K<sub>2</sub>GeTe<sub>5</sub> (space group I4/mcm, tetragonal), neutral Te vacancy (VTe), Te-rich by ML-DFT-r2SCAN → defect formation energy 0.6 eV
Y8InAl7O24 (space group P-1) by ML-DFT-r2SCAN → B<sub>0</sub> 204 GPa
BiGa3S4 (space group Cc), Ga on Bi's site by ML-DD-RSH-CAM (remark: further charges may be stable) → E(0/1+) - E<sub>VBM</sub> 1.4 eV
amorphous SiO2/HfO2 with an oxide layer of 75% Zr and 25% Th by ML-DFT-r2SCAN (remark: a learned potential made the glass; this method failed a lab check; the HfO2 is largely crystalline) → threshold voltage shift ΔV<sub>th</sub> -0.18 V
crystalline V3Rh on amorphous Al2O3 by ML-DFT-r2SCAN (remark: a learned potential made the glass) → work per unit area to separate the interface without relaxation 3.0 J/m²
Al3Ti4Ta2VO20 (space group Pnc2) by ML-DFT-r2SCAN → shear modulus 94 GPa
fcc palladium, isolated Sn impurity by ML-DFT-r2SCAN → dissolution energy from the elemental solute -2.0 eV
Zn<sub>2</sub>FeF<sub>6</sub> (space group P2<sub>1</sub>/c, monoclinic) by ML-r²SCAN+U → estimated band gap 2.3 eV
CeMnSi(001) slab (space group P4/nmm, tetragonal) by ML-DFT-r2SCAN → vacuum work function 2.3 eV
ThTaW2 (space group Pnma), (102) surface by ML-DFT-r2SCAN → surface energy per unit area 2.2 J/m²
a-Sc<sub>0.6</sub>Mg<sub>0.4</sub>O<sub>1.3</sub>/InAs interface by ML-r²SCAN with hybrid band edges (remark: a learned potential made the glass; this method failed a lab check) → conduction band step from the semiconductor to the insulator 3.4 eV
Ca4LaSc7S16 (space group Ima2) by ML-r²SCAN+rVV10 → B<sub>0</sub> 71 GPa